A fitted model's guesses for materials that may not exist (not calculations)

| Formula | Symmetry | Case | Functional | Remark | Result |
|---|---|---|---|---|---|
| PtS<sub>2</sub> monolayer supported on Ti (11-20) | - | - | ML-r2SCAN+rVV10 with HSE06 band edges | this method failed a lab check | electron barrier 2.01 eV |
| Co<sub>2</sub>Ni<sub>27</sub>Ge<sub>6</sub>Pt | Amm2, #38 | - | ML-r2SCAN | - | shear modulus 85 GPa |
| beta-W | - | dilute Al solute | ML-r2SCAN | - | heat of solution from its element 0.01 eV |
| Cu<sub>2</sub>WO<sub>4</sub> | P-1, #2 | Ni<sub>O</sub> center | ML-HSE06 | further charges may be stable | transition level above valence band (0/-1) 1.21 eV |
| MgPd2Sn | Fm-3m | Sn and Mg on each other's sites, charge: 0 | ML-r2SCAN | - | energy to exchange two nearby atoms 0.87 eV |
| Pd (001) on top of LiCl (001) (rock salt type) | - | - | ML-r2SCAN+rVV10 with HSE06 band edges | - | electron barrier 4.10 eV |
| GeSe monolayer supported on Ti<sub>2</sub>CCl<sub>2</sub> | - | - | ML-r2SCAN+rVV10 | - | unrelaxed work of separation 0.27 J/m² |
| Ba<sub>2</sub>GeS<sub>4</sub> | Pnma, #62 | Ge<sub>i</sub> center, in the growth limit that most favours this defect | ML-r2SCAN with HSE06 band edges | further charges may be stable | formation energy with Fermi level in mid gap 2.16 eV |
| Zr<sub>2</sub>Rh on 4H-SiC (000-1) | - | - | ML-r2SCAN with HSE06 band edges | this method failed a lab check | electron barrier 1.58 eV |
| Ru<sub>16</sub>BGa<sub>7</sub>Al<sub>8</sub> | Cmm2, #35 | - | ML-r2SCAN | - | bulk modulus 226 GPa |
| Al<sub>4</sub>ZnSb<sub>4</sub>Te | P2<sub>1</sub>2<sub>1</sub>2<sub>1</sub>, #19 | - | ML-r2SCAN | - | shear modulus 29.5 GPa |
| CdZnTe<sub>2</sub> (100) [zincblende (110)]/TiO<sub>2</sub> (101) [P4<sub>2</sub>/mnm] interface | - | - | ML-r2SCAN+rVV10 with HSE06 band edges | - | valence offset (film less substrate) 2.31 eV |